Crystal  Symmetry  Functional  Lowest plasma frequency [eV]
ScFe4B4  P42/n  ML-r²SCAN  0.97
LaTi2Ge3Pd3Pt  R-3m  ML-r²SCAN  1.60
Y8C3NSe4  R-3m  ML-r²SCAN  2.56
Sc2B2Te2AsRh6  Imm2  ML-r²SCAN  1.48
NbFe2Rh3  P-3m1  ML-r²SCAN  2.49
Ta5Mn4Co  Cmce  ML-r²SCAN  2.84
Ba2RhPt3Sn4  P-4m2  ML-r²SCAN  2.24
Sr5Rh  C2/m  ML-r²SCAN  2.14
Sc2LiTe4  Cmcm  ML-r2SCAN+rVV10  1.34
CaCo3Mn3RuO12  R-3  ML-r2SCAN+U  0.76
Ba3Ce2PaN6  C2/m  ML-r²SCAN  1.04
TaV3C2P2  P3m1  ML-r²SCAN  3.92
Y4SiSnSe2  P-6m2  ML-r²SCAN  1.91
Pd5Ag2Zn4  P-1  ML-r²SCAN  5.38
ordered Ni3Ga0.5Al1.5  P21/m  ML-r²SCAN  4.11
CaMgZn2Ga2  P-3m1  ML-r²SCAN  5.03
CoZnGa  P31m  ML-r²SCAN  2.29
Y5Pt  C2/m  ML-r²SCAN  1.79
ordered Sn3BTe0.5Se1.5  C2/m  ML-r2SCAN+rVV10  1.20
Zr2Ga3Cu  P2  ML-r²SCAN  2.75
ZrTiNb5ReNi2B10  P4mm  ML-r²SCAN  2.17
BaPd4B4  P42/n  ML-r²SCAN  2.78
Sr2MgGaSe5  Cmc21  ML-r2SCAN+rVV10  0.93
CrLuAl2  P4/mmm  ML-r²SCAN  3.36
Hf2CrNi  P4/mmm  ML-r²SCAN  3.59
Au3GaFe  Pmmn  ML-r²SCAN  3.94
MgBa2ZnGa  P-4m2  ML-r²SCAN  1.87
Ca2ZnCuBi4Rh  R3m  ML-r²SCAN  2.19
ZrCuInAl  P63mc  ML-r²SCAN  3.29
Nb2CoRu5B2  P4/mbm  ML-r²SCAN  2.04
Ba2P6PdRu3C3  C222  ML-r²SCAN  1.58
Pt5BiSb  P4/mmm  ML-r²SCAN  3.97